Surrogate-model predictions

formula  method  remark  work of separation [J m⁻²]
Fd-3m LiGa(110) on P4/mbm Ta3B2(100)  ML-estimated r2SCAN+rVV10  -  2.76
cubic BAs(111)B/zircon-type ZrSiO4(100) stack  ML-estimated r2SCAN+rVV10  -  0.95
hexagonal CuScO2(11-20)/orthorhombic Sr3Sn2O7(100) stack  ML-estimated r2SCAN+rVV10  -  1.57
hexagonal Pd2Si(10-10)/orthorhombic SrV2O6(100) stack  ML-estimated r2SCAN+rVV10  this method failed a lab check: work of separation  0.94
Im-3m Fe(110) on Im-3m V(100)  ML-estimated r2SCAN+rVV10  -  4.79
Fm-3m RbBr(110) on R-3c ScBO3(10-11)  ML-estimated r2SCAN+rVV10  -  0.46
hexagonal NbSe2(0001)/tetragonal CoSn2(100) stack  ML-estimated r2SCAN+rVV10  -  0.77
tetragonal TiAl(001)/hexagonal SrAgP(10-10) stack  ML-estimated r2SCAN+rVV10  this method failed a lab check: work of separation  1.62
I41/amd Sn(101) on P6/mmm TiB2(10-11)  ML-estimated r2SCAN+rVV10  -  1.95
tetragonal YSi2(103)/hexagonal Ti2GaC(0001) stack  ML-estimated r2SCAN+rVV10  -  3.65
orthorhombic Sr2PdO3(101)/monoclinic Ga2Se3(010) stack  ML-estimated r2SCAN+rVV10  -  1.13
interface between Fe(110) and WSi2(110)  ML-estimated r2SCAN+rVV10  this method has passed no lab check, and failed one on pairs that react  4.62
tetragonal TaMoN(001)/hexagonal AlB2(10-11) stack  ML-estimated r2SCAN+rVV10  -  1.55
orthorhombic LaRh(111)/TiSi2(010) [Cmcm] stack  ML-estimated r2SCAN+rVV10  -  2.98
Im-3m V(110) on P6/mmm LaCu2(0001)  ML-estimated r2SCAN+rVV10  -  3.64
hexagonal Ti2InN(0001)/cubic KTaO3(110) stack  ML-estimated r2SCAN+rVV10  this method failed a lab check: work of separation  2.43